Surrogate-model predictions

Compound	Method	Remark	Work of separation [J m⁻²]
P4/mmm K2PdCl4(111) on Pnnm CaBr2(110)	ML-r²SCAN+rVV10	-	0.3
Fm-3m CaO(100) on Fm-3m LaP(100)	ML-r²SCAN+rVV10	-	0.59
MgSiN2(100) with a Pd(001) overlayer	ML-r²SCAN+rVV10	this method failed its lab check	2.44
Nb3Si2(100) covered by Ti5Si4(101)	ML-r²SCAN+rVV10	-	4.08
Ti5Al2C3(0001) covered by Na(110)	ML-r²SCAN+rVV10	-	1.23
In6S7(001) covered by Ba4Sb2O(101)	ML-r²SCAN+rVV10	-	0.89
GaPO4(01−12) with a V(110) overlayer	ML-r²SCAN+rVV10	this method failed a lab check: a work of adhesion's change between two substrates	2.43
Im-3m Ta(110) on Pm-3m HoMg(100)	ML-r²SCAN+rVV10	-	2.94